SC16 AlAs(100) surface; ML-r²SCAN; E_vac − E_VBM: 5.46 eV
Sr4ZrCI4N4 (C2), (130) surface; ML-r²SCAN+rVV10; E_vac − E_VBM: 4.82 eV
ZnMoO4 (P2/c), (010) surface; ML-r²SCAN; E_vac − E_VBM: 7.39 eV
ScCrO3(0001) surface (R-3); ML-r²SCAN+U; E_vac − E_VBM: 4.64 eV
Ba2CdCl6(100) surface (P2_1/c); ML-r²SCAN+rVV10; E_vac − E_VBM: 7.21 eV
InCaW2O8 (P-1), (100) surface; ML-r²SCAN; E_vac − E_VBM: 4.72 eV
K4CdOS2 (P21/c), (11-1) surface; ML-r²SCAN; E_vac − E_VBM: 3.09 eV
GaRe4C14O14I3 (P-1), (010) surface; ML-r²SCAN+rVV10; E_vac − E_VBM: 6.28 eV
BrF5 (Cmc21), (110) surface; ML-r²SCAN+rVV10; E_vac − E_VBM: 9.55 eV
BiIn3Se6(001) surface (P2_1/m); ML-r²SCAN+rVV10; E_vac − E_VBM: 5.74 eV
CsCuSiTe2S(101) surface (C222_1); ML-r²SCAN+rVV10; E_vac − E_VBM: 4.40 eV
Ag3PrS3(0001) surface (R-3); ML-r²SCAN (remark: 4f levels left out); E_vac − E_VBM: 5.47 eV